the Ge0.1875Si0.8125/silicon heterojunction, (001) orientation, at the in-plane lattice constant of Si0.25Ge0.75 was studied in ML-HSE06+SOC (remark: this method failed a lab check), where its valence band discontinuity ΔE_v (positive if higher in the first layer) equals 0.1 eV.
Within ML-RPBE, the (21-31) surface of Gd3InO6 (space group R-3) is found to have a DFT (RPBE) adsorption energy for H* of -0.5 eV.
Within an ML model of the study of a defect (r2SCAN, against HSE06's band edges, with one trapped carrier's self-interaction removed), In on Al's site in CaAl2GeO6 (space group R-3) (remark: further charges may be stable) is found to have an E_form (mid-gap Fermi level, growth conditions favoring the defect) of 0.8 eV.
Within ML-r2SCAN with HSE06 band edges, ScIn3 on top of Cd2SeTe(110) (remark: this method failed a lab check) is found to have an n-type Schottky barrier of -0.3 eV.
Within ML-r2SCAN+rVV10, Pd2TiO6 (space group C2/m) is found to have a predicted VBM–CBM gap of 1.2 eV.
B6(FrO6)(O2) (space group P-1) was studied in ML-DFT-r2SCAN, where its rigidity modulus equals 18 GPa.
YPd2Ga2 (space group I4/mmm) was studied in ML-DFT-r2SCAN, where its formation energy equals -0.8 eV atom⁻¹.
Within ML-DFT-HSE06, a sodium-on-scandium antisite in BaNaScS3 (space group Cm) (remark: further charges may be stable) is found to have an acceptor ionization energy (0/-) of 0.3 eV.
Within ML-DFT-r2SCAN, Mg3Ga3Cu7Ru7 (space group P2/m) is found to have a formation energy of -0.1 eV atom⁻¹.
the In0.1875Ga0.8125As0.1875P0.8125/Mg0.75Hg0.25S heterojunction, (001) orientation, at the in-plane lattice constant of ZnTe was studied in ML-HSE06+SOC (remark: this method failed a lab check), where its conduction band discontinuity ΔE_c (positive if higher in the second layer) equals 0.1 eV.
Within ML-DFT-r2SCAN, Ba3Ta2Ge2N8 (space group Pca21) is found to have a predicted VBM–CBM gap of 3.1 eV.
Within ML-r2SCAN+rVV10, a neutral Sb vacancy in Cs3InSb2 (space group Pnma) (Sb-rich) is found to have a ΔE_f of 2.1 eV.